Machine-learning estimates for materials that may not exist (not calculations).

When amorphous Si59Hf19P14B8 oxide is calculated with ML-r2SCAN+rVV10 (remark: a learned potential made the glass), the Young's modulus is 63 GPa.
When melt-quenched amorphous Si30N23H47 (at.%, 2.303 g/cm3) is calculated with ML-r2SCAN+rVV10 (remark: a learned potential made the glass), the Young's modulus is 99 GPa.
We ran ML-r2SCAN+rVV10 on amorphous Co80B20 oxynitride with 11% N (remark: a learned potential made the glass) and found that its Young's modulus is 92 GPa.
We ran ML-r2SCAN meta-GGA on a-Fe71Mo6B23 (remark: a learned potential made the glass; the modulus is about 15% above a fully relaxed glass's) and found that its Young's modulus is 183 GPa.
When melt-quenched amorphous Si0.85Sr0.15O1.3N0.367 is calculated with ML-r2SCAN+rVV10 (remark: a learned potential made the glass), the Young's modulus is 89 GPa.
When amorphous Si49Ge24Ag16Se11 is calculated with ML-r2SCAN+rVV10 (remark: a learned potential made the glass), the Young's modulus is 79 GPa.
When melt-quenched amorphous Ge11As29Se47S13 is calculated with ML-r2SCAN+rVV10 (remark: a learned potential made the glass), the Young's modulus is 15.1 GPa.
When melt-quenched amorphous (In2O3)0.389(ZnO)0.611 is calculated with ML-r2SCAN+rVV10 (remark: a learned potential made the glass), the Young's modulus is 103 GPa.
We ran ML-r2SCAN meta-GGA on melt-quenched amorphous Fe29B5P66 (remark: a learned potential made the glass; the modulus is about 15% above a fully relaxed glass's) and found that its Young's modulus is 129 GPa.
When amorphous Ge34Sb25Se13Te28 is calculated with ML-r2SCAN+rVV10 (remark: a learned potential made the glass), the Young's modulus is 29.6 GPa.
When melt-quenched amorphous Al0.72Sr0.17Si0.11O0.574N0.597 is calculated with ML-r2SCAN+rVV10 (remark: a learned potential made the glass), the Young's modulus is 150 GPa.
We ran ML-r2SCAN+rVV10 on melt-quenched amorphous 71Al2O3·29Ta2O5 (remark: a learned potential made the glass) and found that its Young's modulus is 134 GPa.
When melt-quenched amorphous (SiO2)0.97(ZrO2)0.03 is calculated with ML-r2SCAN+rVV10 (remark: a learned potential made the glass), the Young's modulus is 67 GPa.
We ran ML-r2SCAN+rVV10 on amorphous Zn31Sn24In23W22 oxide (remark: a learned potential made the glass) and found that its Young's modulus is 89 GPa.
When melt-quenched amorphous Ti0.47Zn0.29Si0.24O1.513N0.132 is calculated with ML-r2SCAN+rVV10 (remark: a learned potential made the glass), the Young's modulus is 105 GPa.
When amorphous Ta44La30Si15Ge11 oxide is calculated with ML-r2SCAN+rVV10 (remark: a learned potential made the glass), the Young's modulus is 80 GPa.
When a-Ti48Ta17B35 is calculated with ML-r2SCAN meta-GGA (remark: a learned potential made the glass; the modulus is about 15% above a fully relaxed glass's), the Young's modulus is 185 GPa.
When amorphous Al45Sr30Si25 oxide is calculated with ML-r2SCAN+rVV10 (remark: a learned potential made the glass), the Young's modulus is 78 GPa.
We ran ML-r2SCAN+rVV10 on melt-quenched amorphous Sb32Te53S15 (remark: a learned potential made the glass) and found that its Young's modulus is 20.6 GPa.
When amorphous Y74La22Mg4 oxide is calculated with ML-r2SCAN+rVV10 (remark: a learned potential made the glass), the Young's modulus is 100 GPa.
We ran ML-r2SCAN+rVV10 on melt-quenched amorphous Si0.74B0.26O0.896N0.649 (remark: a learned potential made the glass) and found that its Young's modulus is 117 GPa.
When melt-quenched amorphous 61.5ZrO2·28.2Al2O3·10.3SiO2 is calculated with ML-r2SCAN+rVV10 (remark: a learned potential made the glass), the Young's modulus is 138 GPa.
When amorphous Si56Se27Al17 oxide is calculated with ML-r2SCAN+rVV10 (remark: a learned potential made the glass), the Young's modulus is 56 GPa.
When melt-quenched amorphous 35.4P2O5·22Al2O3·42.5SnO2 is calculated with ML-r2SCAN+rVV10 (remark: a learned potential made the glass), the Young's modulus is 76 GPa.